ML estimates for known or invented materials.

compound & symmetry & case & functional & remark & charge-state transition level (0/−) referenced to the VBM [eV] \\
\hline
rhombohedral YAl$_3$(BO$_3$)$_4$ (yttrium aluminium borate) & R32, #155 & magnesium-on-yttrium substitution (Mg$_\text{Y}$) & ML-HSE06 & further charges may be stable & 0.70 \\